Surrogate-model predictions

{"compound": "beta-Si3N4", "system": "single Ge atom replacing Si in the first coordination shell of substitutional Fe on the Si site", "method": "estimated HSE06", "remark": "shallow levels aren't counted", "location of ε(-1/-2) above the valence band edge [eV]": 3.96}
{"compound": "polar orthorhombic HfO2", "space_group": "Pca21", "system": "Al on Hf's site next to a vacancy of Hf", "method": "surrogate HSE06", "energy gain upon Al_Hf(-1) + v_Hf(0) → Al_Hf–v_Hf(-1) [eV]": 0.91}
{"compound": "diamond cubic Si", "system": "Mo on the Si sublattice with the Ge-on-Si substitution as its nearest neighbour", "method": "ML-estimated HSE06", "remark": "shallow levels aren't counted", "charge transition level (+1/0) below the conduction band minimum [eV]": 0.24}
{"compound": "HfSiO4", "space_group": "I41/amd", "system": "Y on Hf's site next to interstitial Cl", "method": "ML-estimated HSE06", "energy gain upon Y_Hf(-1) + Cl_i(+1) → Y_Hf–Cl_i(0) [eV]": 0.74}
{"compound": "zinc-blende GaAs", "space_group": "F-43m", "system": "complex of a Ni atom occupying a Ga site and P replacing a Ga atom", "method": "ML-HSE06", "binding energy (positive if they attract) (between neutral defects) [eV]": 1.05}
{"compound": "litharge-type SnO", "system": "S_O-Y_Sn complex", "method": "estimated HSE06", "binding energy when E_F lies at the conduction band's bottom [eV]": -0.05}
{"compound": "zinc-blende GaP", "space_group": "F-43m", "system": "nearest-neighbor pair of N at a P site and a Lu atom occupying a Ga site", "method": "estimated HSE06", "reaction energy gain for Lu_Ga(0) + N_P(0) → Lu_Ga–N_P(0) [eV]": 0.54}
{"compound": "wurtzite AlN", "system": "single S atom replacing N immediately neighbouring Fe at a site normally held by Al", "method": "ML-HSE06", "binding energy (positive if they attract) (Fermi level at mid-gap) [eV]": 0.6}
{"compound": "3C-SiC", "system": "As on Si's site next to a vacancy of Si", "method": "estimated HSE06", "pair binding energy (As_Si(+1) + v_Si(-1) → As_Si–v_Si(0)) [eV]": 0.65}
{"compound": "cuprite (Cu2O)", "system": "Cu vacancy and As substituting for O on neighbouring sites", "method": "surrogate HSE06", "remark": "shallow levels aren't counted", "transition level above valence band (+1/0) [eV]": 0.68}
{"compound": "wurtzite GaN", "space_group": "P63mc", "system": "substitutional Mo on the Ga site directly beside an interstitial Ga atom", "method": "estimated HSE06", "neutral complex dissociation energy [eV]": 1.96}
{"compound": "α-Al2O3", "system": "Fe_Al-Nb_Al pair", "method": "estimated HSE06", "remark": "shallow levels aren't counted", "+2/+1 thermodynamic level (from VBM) [eV]": 2.98}